Estimated by a model fitted to DFT

Calculations on orthorhombic Pd7Se4 (100) on anti-Ruddlesden–Popper Ca4Bi2O (001) with ML-r2SCAN+rVV10 (remark: this method failed a lab check: work of separation) yield a work of separation per unit area of 1.58 J/m². With ML-r2SCAN+rVV10, we obtain for zinc-blende ZnTe (111)B on cubic GaSb (111)B a work of separation per unit area of 0.6 J/m².